Q: What does ML-HSE06 hybrid DFT give for the (10-14) surface of CrFeO3 in R-3c (from the bulk band edges)?
A: The ionization potential is 7.27 eV.

Q: What does ML-r2SCAN meta-GGA give for the (100) surface of Ce3N4 in C2/m (from the bulk band edges)?
A: The ionization potential is 3.64 eV.

Task: estimate the ML-r²SCAN+U result for a (010) slab of rubidium copper mercury oxide (Rb4Cu2HgO4) in Pbam, no. 55 (from the bulk band edges).
Answer: ionization potential 2.85 eV

Task: estimate the ML-r2SCAN meta-GGA result for a (010) slab of barium cobalt oxide (BaCoO2) in P21/c, no. 14 (from the bulk band edges).
Answer: ionization potential 2.97 eV

Task: estimate the ML-r2SCAN meta-GGA result for a (001) slab of CuZr2O2(PO4)2 in P21/c, no. 14 (from the bulk band edges).
Answer: ionization potential 7.08 eV

Task: estimate the ML-HSE06 hybrid DFT result for a (001) slab of C2H6MgO6 (magnesium formate dihydrate) in Pbca, no. 61 (from the bulk band edges).
Answer: ionization potential 8.08 eV

Q: What does ML-r2SCAN meta-GGA give for a (210) slab of barium samarium zinc oxide (BaSm2ZnO5) in Pnma, no. 62 (from the bulk band edges) (remark: 4f levels left out)?
A: The ionization potential is 4.77 eV.

Q: What does ML-HSE06 hybrid DFT give for a (112) slab of ordered Ca0.2Sr0.8Po in I4/mmm, no. 139 (from the bulk band edges)?
A: The ionization potential is 4.66 eV.

Q: What does ML-r2SCAN meta-GGA give for a (10-11) slab of zinc rhodium fluoride (ZnRhF6) in R-3, no. 148 (from the bulk band edges)?
A: The ionization potential is 8.35 eV.

Q: What does ML-HSE06 hybrid DFT give for the (011) surface of Rb8As2Se in Immm (from the bulk band edges)?
A: The ionization potential is 2.03 eV.

Q: What does ML-HSE06 hybrid DFT give for the (001) surface of CuH2S4O14 in P21/c (from the bulk band edges)?
A: The ionization potential is 9.84 eV.

Q: What does ML-r²SCAN+rVV10 give for a (110) slab of beryllium zinc selenide (BeZnSe2) in Pmn21, no. 31 (from the bulk band edges)?
A: The ionization potential is 5.90 eV.

Task: estimate the ML-r2SCAN meta-GGA result for the (10-11) surface of FrMo3O8 in P-3m1 (from the bulk band edges).
Answer: ionization potential 6.14 eV

Task: estimate the ML-HSE06 hybrid DFT result for a (101) slab of lithium cadmium gallium oxide (LiCd2GaO4) in Pc, no. 7 (from the bulk band edges).
Answer: ionization potential 6.87 eV

Q: What does ML-r²SCAN+rVV10 give for a (130) slab of CuS2BTe4 in Pmn21, no. 31 (from the bulk band edges)?
A: The ionization potential is 4.92 eV.

Task: estimate the ML-HSE06 hybrid DFT result for a (010) slab of Na4MnAs2S8 in P-1, no. 2 (from the bulk band edges).
Answer: ionization potential 5.61 eV

Q: What does ML-HSE06 hybrid DFT give for a (111) slab of manganese niobium zinc oxide (Mn2Nb2ZnO10) in Cmcm, no. 63 (from the bulk band edges)?
A: The ionization potential is 8.19 eV.

Task: estimate the ML-HSE06 hybrid DFT result for the (010) surface of Lu2MgCdS5 in Pna21 (from the bulk band edges).
Answer: ionization potential 6.92 eV

Q: What does ML-HSE06 hybrid DFT give for a (01-1) slab of Sr(AsF6)F in P-1, no. 2 (from the bulk band edges)?
A: The ionization potential is 10.69 eV.

Q: What does ML-HSE06 hybrid DFT give for a (010) slab of rubidium magnesium zinc phosphide (Rb2MgZnP2) in Ibam, no. 72 (from the bulk band edges)?
A: The ionization potential is 1.92 eV.

Q: What does ML-HSE06 hybrid DFT give for a (001) slab of strontium manganese tin oxide (Sr2MnSn2O8) in C2/m, no. 12 (from the bulk band edges)?
A: The ionization potential is 5.72 eV.

Task: estimate the ML-HSE06 hybrid DFT result for a (010) slab of magnesium tantalum oxide (Mg2Ta2O7) in C2/m, no. 12 (from the bulk band edges).
Answer: ionization potential 8.16 eV

Q: What does ML-HSE06 hybrid DFT give for a (10-2) slab of C19H17ClO in P21, no. 4 (from the bulk band edges)?
A: The ionization potential is 5.73 eV.

Q: What does ML-HSE06 hybrid DFT give for a (001) slab of YNbO4 (yttrium niobate) in I41/a, no. 88 (from the bulk band edges)?
A: The ionization potential is 8.45 eV.